| Compound | Symmetry | System | Functional | Remark | Result |
|---|---|---|---|---|---|
| amorphous Si0.63Al0.22Sc0.1La0.05OxNy (N/(N+O) = 0.06) | - | - | ML-r2SCAN | a learned potential made the glass | formation energy E_f -2.94 eV per atom |
| Ag3VSe4 | P-43m | - | ML-r2SCAN and r2SCAN+rVV10 | - | static relative permittivity 6.6 |
| amorphous Ge16In10Ag7Te67 | - | - | ML-r2SCAN+rVV10 | a learned potential made the glass | mass per unit volume 5.89 g/cm3 |
| amorphous Si81Al19 oxide | - | - | ML-HSE06 | a learned potential made the glass | estimated energy gap including band tails 6.12 eV |
| luzonite Cu3AsS4 | - | S_As | ML-HSE06 | further charges may be stable | (0/-) thermodynamic transition level above the valence band edge 0.55 eV |
| (0001)-oriented BaMgV2Cu2H2O10 surface | R-3m | from the bulk band edges | ML-HSE06 | - | ionization potential 6.49 eV |
| two-layer Na2Hf(OH)6 slab | - | - | ML-r2SCAN+rVV10 | this method failed a lab check | separation work 0.456 J/m^2 |
| (110)-oriented YZrRu4 surface | F-43m | - | ML-r2SCAN | - | work function Φ 3.97 eV |
| (10-10)-oriented ScGaO3 surface | P63/mmc | - | ML-r2SCAN | - | surface energy 1.19 J/m^2 |
| Ta2Co on 3C-SiC(110) | - | - | ML-r2SCAN | - | specific interface energy γ_i 1.97 J/m^2 |
| Ta7B2Pd3Pt2Au2 | I4/mmm | (101) surface | ML-r2SCAN | - | surface energy 2.30 J/m^2 |
| Be2GeSiP4 | I-4 | Sn_Si, at the chemical potential limit most favorable to the defect | ML-r2SCAN with HSE06 band edges | further charges may be stable | defect formation energy with E_F halfway between the VBM and CBM 0.48 eV |
| Fe3Mo4CN6 | C2 | Fe diffusion via vacancies, ion charge: 1, path: the easiest | ML-r2SCAN on a learned potential's paths | - | diffusion energy barrier 1.55 eV |
| amorphous Ta2O5/Y2O3-doped SiO2 (10.7 mol% Ta2O5 and 7.7 mol% Y2O3) | - | - | ML-r2SCAN with HSE06's shift | a learned potential made the glass; this method failed a lab check | estimated Tauc-plot optical bandgap 5.44 eV |
| Fm-3m PbSe (100)/P42/mnm MnO2 (110) stack | - | - | ML-r2SCAN+rVV10 | this method failed a lab check | interface separation energy 1.02 J/m^2 |
| Rb2Li14Pb3O14 | Immm | Ba_Rb, at the chemical potential limit most favorable to the defect | ML-r2SCAN with HSE06 band edges | further charges may be stable | defect formation energy with E_F halfway between the VBM and CBM 0.03 eV |